Properties predicted by machine learning

Formula  Symmetry  System  Theory  Ionization potential [eV]
CoCa₂Si₂O₇ (112̄0)  P6₃/mmc  from the bulk band edges  ML-DFT-r2SCAN  5.41
Mg₂Ca₂BaP₈ (112̄0)  P6̄  from the bulk band edges  ML-DFT-HSE06  4.24